# Machine-learning estimates (not calculations)

With an ML model of a dielectric-dependent hybrid with spin–orbit coupling, we obtain for SrSnO3/PbZr0.25Ti0.75O3 on KNbO3(001) (remark: this method failed a lab check) a valence band lineup (SrSnO₃ measured from PbZr₀.₂₅Ti₀.₇₅O₃) of -1.69 eV.